ML-DFT-r2SCAN gives ordered SrIn1.5Al0.5Ge2 [P-4m2] a plasma energy of 5.02 eV. ML-DFT-r2SCAN predicts that TiPt12Sn3 [Pnma] has a plasma energy of 1.89 eV. ML-DFT-r2SCAN predicts that Co2In2Si3 [P3] has a plasma energy of 2.87 eV. ML-DFT-r2SCAN gives NbPtCo2 [Im-3m] a plasma energy of 3.09 eV. ML-DFT-r2SCAN gives V6MnPd [Pm-3] a plasma energy of 2.82 eV. ML-DFT-r2SCAN predicts that HfTaMoRh [P4mm] has a plasma energy of 3.75 eV. ML-DFT-r2SCAN gives La4Mg2Co [Aea2] a plasma energy of 1.99 eV. ML-DFT-r2SCAN gives Er2Rh2Fe [P4/mbm] a plasma energy of 2.91 eV. ML-DFT-r2SCAN gives La8Mg4Zn3Co3Ir2 [R3m] a plasma energy of 1.77 eV. ML-DFT-r2SCAN gives CaMnFeGe2 [I-4m2] a plasma energy of 1.77 eV. ML-DFT-r2SCAN gives VIr6Al5 [Pm] a plasma energy of 3.05 eV. ML-r2SCAN, from the Fermi surface predicts that Mg4Zn5Cu3PtRh2 [I4/mmm] has an average plasma frequency of 5.62 eV.